Within ML-HSE06, a (001) slab of C10H6N4O5Zn (#2) (from the bulk band edges) is found to have an ionization potential of 7.29 eV.

Within ML-r2SCAN, Sc4ClO5F (#163) is found to have an ε_elec from r2SCAN of 3.76.

Within ML-r2SCAN, In8FeCe2 (#123) is found to have an estimated E_gap of 0.00 eV.

Within ML-r2SCAN+rVV10, H22C25Br2N6 (#14) is found to have an effective mass of electrons of 8.6 m₀.